Crystal, Theory, Remark, Work per unit area to separate the interface into two free surfaces [J m⁻²]
Fm-3m LaP (100) on top of Pm-3m ScPd3 (110), ML-r²SCAN+rVV10, this method failed a lab check, 2.47